Surrogate-model predictions

| compound | system | functional | remark | (−1/−3) transition level above the valence band [eV] |
|---|---|---|---|---|
| baddeleyite-type hafnium oxide | P dopant on an O site paired with a Sr dopant on a Hf site (P_O–Sr_Hf) | ML-HSE06 | shallow levels aren't counted | 3.24 |